However they are worded, all statements below give machine-learned estimates of the named method's results, not calculations or measurements. Some random noise has been added.

Property: defect binding energy (pair and separate parts all uncharged, positive means bound); system: Ba at a site normally held by Sr next to an extra Ti atom between lattice sites in SrTiO3 (I4/mcm); ML-predicted HSE06 value: 0.6 eV.
Q: What is the ML-predicted HSE06 pair binding energy for one H atom in an interstitial position in the first coordination shell of the Cu_Ti substitutional defect in tetragonal SrTiO3 (remark: all defects neutral)? A: 3.5 eV.
Within the ML-predicted HSE06 approximation, the defect-pair binding energy (all species neutral, positive for attraction) for one Mo atom in place of a host Ga atom next to Hf occupying one Ga site in InGaAs2 (P-4m2) takes the value 0.2 eV.
The ML-predicted HSE06 number for the pair dissociation energy (energy needed to split the neutral pair into isolated neutral defects) of the 1NN complex of an extra N atom between lattice sites with the O vacancy in BeO is about 8.49 eV.
ML-predicted HSE06 | the nearest-neighbour configuration of N occupying one O site and the Li interstitial in rhombohedral LaAlO3 | defect binding energy (pair and separate parts all uncharged, positive means bound) | about 3.7 eV
In the case of Si at a site normally held by Ga next to Ba substituting for Ga in β-Ga2O3, the pair binding energy (neutral charge states, negative if unbound) from ML-predicted HSE06 is 3.17 eV.
What does ML-predicted HSE06 give for the binding energy (drop in energy from two distant neutral defects to one neutral pair) of Ru substituting for Zr with an interstitial Cl atom as its nearest neighbour in zircon, ZrSiO4? 2.6 eV.
We consider a defect pair in θ-Al2O3 with a vacant O site next to the W_Al substitutional defect, for which the ML-predicted HSE06 binding energy (drop in energy from two distant neutral defects to one neutral pair) is 1.02 eV.
Based on ML-predicted HSE06, the association energy (energy released on pairing, with all species neutral) for Cr occupying one C site paired with one Zn atom in an interstitial position at nearest-neighbour distance in diamond is estimated at 7.48 eV.
In the ML-predicted HSE06 description of interstitial S adjacent to the C-on-Ge substitution in rutile GeO2, the binding energy (separated minus paired, all defects neutral) is 3.4 eV.
Note that the ML-predicted HSE06 pairwise binding energy for one Ti atom in place of a host C atom in the first coordination shell of Mo at a site normally held by C in diamond (remark: all defects neutral) is 1.20 eV.
Here the neutral-pair binding energy for Sn at a site normally held by Al and a single Cu atom replacing Al side by side in rhombohedral LaAlO3 is given by ML-predicted HSE06 as about 4.1 eV.
Property: defect-pair binding energy (all species neutral, positive for attraction); system: the Cl_i defect in the first coordination shell of substitutional Bi on the As site in zinc-blende BAs; ML-predicted HSE06 value: about 0.5 eV.
We report the ML-predicted HSE06 binding energy (energy released when two neutral defects form a neutral pair) for an interstitial Nb atom next to Ca occupying one Ge site in rutile GeO2 as 5.50 eV.
If you need the association energy (energy released on pairing, with all species neutral) for a single Fe atom replacing Al with interstitial B as its nearest neighbour in α-Al2O3, ML-predicted HSE06 gives about 3.6 eV.
Here the pair binding energy for the nearest-neighbour configuration of the O monovacancy and an extra Fe atom between lattice sites in ZrSiO4 (I41/amd) (remark: all defects neutral) is given by ML-predicted HSE06 as 2.7 eV.
The ML-predicted HSE06 neutral-pair binding energy for the nearest-neighbour configuration of Ru at a site normally held by Al and Br on the As sublattice in zinc-blende AlAs is 0.8 eV.
Property: pair binding strength (energy by which the neutral pair lies below its separate neutral constituents); system: a defect pair in rutile TiO2 with the La-on-Ti substitution next to the La-on-Ti substitution; ML-predicted HSE06 value: -0.4 eV.
